# A fitted model's guesses for real and hypothetical materials

[ML-r2SCAN] crystalline Be3Ti gate on a-HfO2 (remark: a learned potential made the glass; this method failed a lab check): WF_eff = 3.74 eV
[ML-r2SCAN] BeRu on amorphous ZrO2 with 4.5 O/nm² between them (remark: a learned potential made the glass; this method failed a lab check): WF_eff = 4.32 eV
[ML-r2SCAN] ScZr on amorphous ZrO2 (remark: a learned potential made the glass; this method failed a lab check): WF_eff = 3.63 eV
[ML-r2SCAN] crystalline HfWN2 on amorphous HfO2 with 2 O/nm² between them (remark: a learned potential made the glass; this method failed a lab check): WF_eff = 4.05 eV